formula & functional & remark & result \\
\hline
amorphous As24Sb34S42 & ML-HSE06 & a learned potential made the glass & estimated bandgap without tail states 1.89 eV \\
amorphous Ga7Se93 & ML-r2SCAN+D3 & a learned potential made the glass & estimated bandgap without tail states 1.47 eV \\
amorphous Ge23Si8Te54Se15 & ML-r2SCAN+D3 & a learned potential made the glass & estimated bandgap without tail states 1.08 eV \\
melt-quenched amorphous Si–La–Y–O (17.9 at.% Si, 12 at.% La, 6.6 at.% Y and 63.6 at.% O) & ML-HSE06 & a learned potential made the glass & estimated gap with tail states 5.73 eV \\
melt-quenched amorphous SiSbTeSe (atomic ratio Si:Sb:Te:Se = 3:37:18:42) & ML-r2SCAN+D3 & a learned potential made the glass & estimated bandgap without tail states 1.35 eV \\
melt-quenched amorphous Si–Al–O–N (28.2 at.% Si, 7.5 at.% Al, 57.9 at.% O and 6.4 at.% N) & ML-r2SCAN & a learned potential made the glass & estimated gap with tail states 4.27 eV \\
melt-quenched amorphous Si–La–Ta–O–N (15.9 at.% Si, 10.2 at.% La, 9.2 at.% Ta, 54.4 at.% O and 10.4 at.% N) & ML-HSE06 & a learned potential made the glass & estimated gap with tail states 4.26 eV \\
melt-quenched amorphous Mg–Si–O–N (28.8 at.% Mg, 16.2 at.% Si, 42.3 at.% O and 12.6 at.% N) & ML-HSE06 & a learned potential made the glass & estimated gap with tail states 4.01 eV \\
melt-quenched amorphous Si–Sr–La–O (20.9 at.% Si, 14.3 at.% Sr, 3.5 at.% La and 61.3 at.% O) & ML-r2SCAN & a learned potential made the glass & estimated gap with tail states 4.37 eV \\
melt-quenched amorphous GeAsTeS (atomic ratio Ge:As:Te:S = 33:10:22:35) & ML-r2SCAN+D3 & a learned potential made the glass & estimated bandgap without tail states 1.36 eV \\
melt-quenched amorphous Si–Mg–O (32.7 at.% Si, 1 at.% Mg and 66.3 at.% O) & ML-r2SCAN & a learned potential made the glass & estimated gap with tail states 5.08 eV \\
melt-quenched amorphous Sc–Si–O–N (24.6 at.% Sc, 13.8 at.% Si, 55.4 at.% O and 6.2 at.% N) & ML-r2SCAN & a learned potential made the glass & estimated gap with tail states 3.59 eV \\
melt-quenched amorphous GaSiSbSeS (atomic ratio Ga:Si:Sb:Se:S = 8:5:16:29:42) & ML-HSE06 & a learned potential made the glass & estimated bandgap without tail states 1.99 eV \\
amorphous Al39Si36Ta25 oxynitride with 25% N & ML-HSE06 & a learned potential made the glass & estimated gap with tail states 3.74 eV \\
melt-quenched amorphous Si–Mg–O–N (27.1 at.% Si, 12.8 at.% Mg, 46.3 at.% O and 13.8 at.% N) & ML-HSE06 & a learned potential made the glass & estimated gap with tail states 4.49 eV \\
amorphous As9Al5Se33Te53 & ML-r2SCAN+D3 & a learned potential made the glass & estimated bandgap without tail states 1.03 eV \\